Machine-learning estimates.

We ran ML-r²SCAN on the (101) Li₃Mg₄Zn surface in P4/mmm, No. 123 and found that its work function is 3.3 eV.
When amorphous In52Si32Co16 oxide is calculated with ML-r²SCAN+rVV10 (remark: a learned potential made the glass), the Young's modulus is 91 GPa.